Machine-learning estimates, not calculations

- film of I-43m Pd₁₆S₇(110) on Pm-3m TmIn₃(110): surrogate r²SCAN+rVV10 work of separation W_sep 3.16 J/m^2